Formula; Symmetry; Functional; Result
ordered NiZn₀.₅Mg₀.₅S₂(3 2 0) surface; Pna2₁; ML-r²SCAN; ionization potential (IP) 5.57 eV
Mn₂O(SeO₄)₂; Pnma; ML-r²SCAN+U; electron effective mass 1.92 mₑ
OsB₂/O-terminated diamond (001) Schottky contact; -; ML-r²SCAN; γ_int -1.05 J/m²
CaTi8Se16; P-3m1; ML-HSE06; estimated E_g 0.00 eV